Machine-learning estimates, not calculations

FePt(101) (P4/mmm)/Nb4N5(100) (I4/m) interface | estimated r²SCAN+rVV10 | interfacial work of separation 2.1 J/m²
Nb5B6(010) (Cmmm)/ZrO2(110) (P21/c) interface | estimated r²SCAN+rVV10 (remark: this method failed a lab check: work of separation) | interfacial work of separation 2.18 J/m²
Ce(111)/SrO(110) (rock salt type) interface | estimated r²SCAN+rVV10 (remark: this method failed a lab check: a work of adhesion's change between two substrates) | interfacial work of separation 1.83 J/m²
Al(100) (Fm-3m)/NiB(010) (Cmcm) interface | estimated r²SCAN+rVV10 | interfacial work of separation 2.59 J/m²
Zr5Te4(110) (I4/m)/NaHoS2(10-14) (R-3m) interface | estimated r²SCAN+rVV10 (remark: this method failed a lab check: work of separation) | interfacial work of separation 0.81 J/m²
SrTl(111) (Pm-3m)/SiGe(110) (F-43m) interface | estimated r²SCAN+rVV10 (remark: this method failed a lab check: work of separation) | interfacial work of separation 1.73 J/m²
C2/c BiO2(111) on P63mc GaN(10-10) | estimated r²SCAN+rVV10 | interfacial work of separation 1.98 J/m²
Zr2Se(110) (Pnnm)/LaPd3(110) (Pm-3m) interface | estimated r²SCAN+rVV10 | interfacial work of separation 3.13 J/m²